crystal  space group  theory  ΔE_f [eV atom⁻¹]
ZnRu2Te5  Imm2  ML-DFT-r2SCAN  -0.31